Surrogate-model predictions

GaAs, nearest-neighbor Vac(Ga)–Mo(Ga) pair | ML-HSE06 (remark: shallow levels aren't counted) | E_c − ε(+1/0): 1.34 eV
hafnon (HfSiO4), nearest-neighbor Mo(Si)–B(Hf) pair | ML-estimated HSE06 (remark: shallow levels aren't counted) | E_c − ε(-3/-4): 0.25 eV
bixbyite In2O3, nearest-neighbor S(O)–F(O) pair | ML-HSE06 (remark: shallow levels aren't counted) | E_c − ε(+5/+3): 2.07 eV
diamond (C), nearest-neighbor Co(i)–N(C) pair | ML-HSE06 (remark: shallow levels aren't counted) | E_c − ε(0/-1): 0.19 eV